formula & method & remark & predicted Tauc gap [eV] \\
\hline
amorphous Si70Ca23Sn7 oxide & ML-r2SCAN with HSE06's shift & a learned potential made the glass; this method failed a lab check & 5.40 \\
a-Se0.54S0.46 & ML-r2SCAN with HSE06's shift & a learned potential made the glass; this method failed a lab check & 1.83 \\
a-SiZrOxNy (Si:Zr = 79:21, O:N = 38:62) & ML-r2SCAN with HSE06's shift & a learned potential made the glass; this method failed a lab check & 3.64 \\
a-Si0.4Te0.26Se0.34 & ML-r2SCAN with HSE06's shift & a learned potential made the glass; this method failed a lab check & 1.76 \\
a-In0.67Ga0.21W0.12O1.68 & ML-r2SCAN with HSE06's shift & a learned potential made the glass; this method failed a lab check & 3.04 \\
a-La0.46Ta0.3Ge0.24O1.92 & ML-r2SCAN with HSE06's shift & a learned potential made the glass; this method failed a lab check & 5.18 \\
a-Sn0.43Zn0.33Ga0.24O1.55 & ML-r2SCAN with HSE06's shift & a learned potential made the glass; this method failed a lab check & 2.37 \\
a-HfAlOxNy (Hf:Al = 58:42, O:N = 94:6) & ML-r2SCAN with HSE06's shift & a learned potential made the glass; this method failed a lab check & 4.89 \\